Estimates for ideal, clean interfaces

ML-r2SCAN+rVV10 predicts that a Ti$_5$Te$_4$(100)/WSe$_2$(0001) junction (remark: this method failed a lab check: work of separation) has a work per unit area to separate the interface into two free surfaces of 0.18 J/m².
ML-r2SCAN+rVV10 predicts that an Ag(110)/CaS(100) junction (remark: this method failed a lab check: work of separation) has a work per unit area to separate the interface into two free surfaces of 0.95 J/m².
ML-r2SCAN+rVV10 gives a NbAu$_2$(10$\bar{1}$1)/Mo$_5$Si$_3$(101) junction a work per unit area to separate the interface into two free surfaces of 3.53 J/m².
ML-r2SCAN+rVV10 predicts that an Os(10$\bar{1}$1)/GdScO$_3$(110) junction (remark: this method failed a lab check: work of separation) has a work per unit area to separate the interface into two free surfaces of 1.91 J/m².
ML-r2SCAN+rVV10 predicts that an Os(10$\bar{1}$0)/Y$_5$Ge$_3$(10$\bar{1}$0) junction has a work per unit area to separate the interface into two free surfaces of 4.22 J/m².
ML-r2SCAN+rVV10 gives a CaF$_2$(111)/TiO$_2$(101) [I4$_1$/amd] junction a work per unit area to separate the interface into two free surfaces of 0.72 J/m².
ML-r2SCAN+rVV10 predicts that Pm-3m ThTe(111) on Cmcm CaAg(010) has a work per unit area to separate the interface into two free surfaces of 1.23 J/m².
ML-r2SCAN+rVV10 predicts that a PrH$_2$(110)/Bi$_2$O$_2$Se(112) junction (remark: this method failed a lab check: work of separation) has a work per unit area to separate the interface into two free surfaces of 1.72 J/m².